Estimates, from a fitted model

# ML-estimated volume per atom [Å³]; ML-estimated bulk modulus B [GPa]; ML-estimated Debye characteristic temperature [K]; ML-estimated enthalpy of formation from the elements [eV per atom]; ML-estimated highest phonon frequency ω_max [cm⁻¹]
Sr4MgB4H6C2O18 = 10.37, 66, 458, -2.38, 2794
K6CaTiSe4S2 = 30.8, 21.2, 200, -1.55, 356
Mg2As3H17S4N2O12 = 10.96, 26.3, 341, -1.05, 2733
CoF6Sr = 12.30, 55, 321, -2.71, 625
LiBeSi3HO8 = 10.75, 72, 642, -2.85, 1792
BaYAgS3 = 24.1, 55, 263, -1.89, 283
Zn2SO = 15.62, 102, 367, -1.39, 491
CsPdF3 = 17.74, 51, 235, -2.21, 412
Y2As = 24.9, 76, 319, -1.22, 205
NbBiW2O8 = 13.41, 104, 330, -2.15, 886
Cr5Se5Cl = 19.31, 56, 233, -0.78, 298
H2PbCFO = 12.40, 26.0, 212, -0.95, 2749
P63mc LiBe4TaO7 = 8.67, 140, 666, -2.99, 1033
GdCd2Ga5O11 = 12.29, 154, 404, -2.28, 732
Dy3Si3H9C3N13 = 10.64, 67, 419, -0.76, 3378
Te7H8CoIN2O = 19.21, 19.3, 179, -0.23, 2113
H3ScB2O6 = 9.12, 68, 592, -2.38, 2954
Ba6ZrCu6S14 = 22.8, 52, 263, -1.43, 384
Eu3SbN = 26.5, 56, 235, -1.29, 270
RbTaH2SO3 = 15.99, 27.2, 224, -1.84, 2603
BaCr2Rb2S8 = 26.9, 20.5, 202, -1.11, 508
Nb2CoSe4 = 18.84, 83, 266, -0.86, 306
CuBi9Br9 = 32.6, 24.8, 120, -0.49, 170
K3TaTe4 (P-43m, cubic) = 39.7, 12.0, 112, -0.89, 238